Rough figures, taken from calculations and perturbed at random.

Note that the approximate HSE06 with spin–orbit coupling hole barrier from the first layer into the second for the MgS/CdMgS (Cd content 62.5%) heterojunction, strained to GaAs (110) is -0.77 eV.
With exchange and correlation described by approximate dielectric-dependent hybrid with spin–orbit coupling, the hole barrier from the first layer into the second for the KTaO₃/CaHfO₃ heterojunction, strained to CaHfO₃ (001) is about 0.3 eV.
The top of the highest hop in which the guest moves obtained with approximate DFT-HSE06 for diffusion of silicon-site bismuth via silicon vacancies in silicon carbide (F4̄3m, cubic, 3C, -1 charge state, unpaired electrons: 2) (remark: The final single points moved r2SCAN's barrier by +0.19 eV, so it depends on the k-points, or on which electronic state a run finds; At the lowest form or the saddle a carrier is only weakly bound, and spreads over much of the supercell; In HSE06 the form with 0 unpaired electrons is 0.09 eV lower, and its own barrier is 4.93 eV) is about 3.4 eV.
Estimated hole barrier from the lower sheet into the upper for a bilayer with SnSe₂ on top of HfS₃ (remark: this method failed a lab check: barrier for holes) (approximate r²SCAN+rVV10 with HSE06 band edges): 0.05 eV.
Going by approximate DFT-HSE06, the binding energy (positive if they attract) (between neutral defects) for F on O's site next to interstitial H in α-quartz GeO2 (P3121) should be about 3.44 eV.
Approximate DFT-r2SCAN puts the segregation energy at the deepest site for Ta alloyed with Li (T = 650 K) at -0.77 eV.
Checked the approximate DFT-HSE06 migration barrier (along [0 1 0]) for diffusion of interstitial germanium in gallium oxide (C2/m, monoclinic, β-phase, +2 charge state) and got 0.95 eV.
